Estimates, from a fitted model

Each compound, then its ML-estimated Debye temperature [kelvins]
Hf-Fe-Al compound Hf7Fe3Al8, 349
Ta-V-Ir compound TaV5Ir, 384
RuIn2.96I0.04 (ruthenium indium iodide) (space group No. 136), 266
Al-Cu compound Al8Cu5, 447
Gd-Ni-Sn compound GdNi3Sn3, 272
PdB2 (palladium boride), 489
Ta1.9Ti1.1Al0.81C2 (space group P63/mmc), 515
La4Pt4N5 (lanthanum platinum nitride), 268